| crystal | method | remark | E_c − E_F at the interface [eV] |
|---|---|---|---|
| V₂C contact to InAlAs₂ (110) | ML-r²SCAN with HSE06 band edges | this method failed a lab check | 0.39 |
| TiIr contact to InGaP₂ (110) | ML-r²SCAN with HSE06 band edges | this method failed a lab check | 0.71 |
| ScPd₃ contact to Si (110), with interfacial Sb | ML-r²SCAN with HSE06 band edges | this method failed a lab check | 0.43 |
| HfRu on SiGe(110) | ML-r²SCAN with HSE06 band edges | this method failed a lab check | 0.57 |
| YRh₂ contact to AlGaSb₂ (110) | ML-r²SCAN with HSE06 band edges | this method failed a lab check | 0.37 |
| TaCo₂Ga contact to O-terminated diamond (110) | ML-r²SCAN with HSE06 band edges | this method failed a lab check | 3.38 |
| ZrCr₂ contact to InP (110) | ML-r²SCAN with HSE06 band edges | this method failed a lab check | 0.30 |
| AuGa on Si(001) | ML-r²SCAN with HSE06 band edges | this method failed a lab check | 0.67 |
| HfGa₃ contact to AlGaN₂ (0001) | ML-r²SCAN with HSE06 band edges | this method failed a lab check | 1.34 |
| YTe contact to Si (110), with interfacial W | ML-r²SCAN with HSE06 band edges | this method failed a lab check | 0.49 |
| ZrW2 on ZnSe(001) | ML-r²SCAN with HSE06 band edges | this method failed a lab check | 1.03 |
| ErSb on 4H-SiC(0001) | ML-r²SCAN with HSE06 band edges | this method failed a lab check; 4f levels left out | 1.46 |
| ZrRu contact to InGaP₂ (001) | ML-r²SCAN with HSE06 band edges | this method failed a lab check | 0.67 |
| Co contact to Ge (110) | ML-r²SCAN with HSE06 band edges | this method failed a lab check | 0.55 |
| TiPt₃ contact to AlAs (110) | ML-r²SCAN with HSE06 band edges | this method failed a lab check | 0.89 |
| VRh contact to H-terminated diamond (111) | ML-r²SCAN with HSE06 band edges | this method failed a lab check | 4.32 |